To the reader: each result here is what a machine-learned model estimates the named functional would give, not a calculation or measurement. Some random noise has been added.

The relaxed work of separation obtained with surrogate r²SCAN for Sc-terminated ScB2(0001) covered first with 10.8 atoms of boron per square nanometre and then with Sn(100) (remark: not checked against measurements) is 1.34 J m⁻².
With exchange and correlation described by surrogate r2SCAN+rVV10, the relaxed work of separation (impurity left on the energetically preferred surface) for In(101) in contact with ZrC(001) across an interface containing fluorine at an areal density of 13.6 nm^-2 (remark: this method has passed no lab check, and failed one on pairs that react) is 1.5 J m⁻².
If you need the separation energy per unit area (after relaxation, impurity kept on the side that minimizes the energy) for an interface holding 7.8 atoms of zirconium per square nanometre between Sr(111) and N-terminated Ta2N(-12-11) (remark: not checked against measurements), surrogate r²SCAN gives 1.3 J m⁻².
We report the surrogate r²SCAN work of separation after relaxation for In(101) bonded to Al-terminated V2AlC(0001) with 3.1e14 atoms/cm² of sulfur in between (remark: not checked against measurements) as 0.2 J m⁻².
Evaluating the interfacial work of separation for a layer of Pt(001) on a substrate of SrHfO3(001) with 0.58 ML of boron sandwiched between them (remark: not checked against measurements) with surrogate r²SCAN gives 1.64 J m⁻².
For the relaxed work of adhesion of an overlayer of Al(001) on C49-structured TiSi2(001) with 5.3 atoms of carbon per square nanometre at the buried interface (remark: not checked against measurements), surrogate r²SCAN yields 2.0 J m⁻².
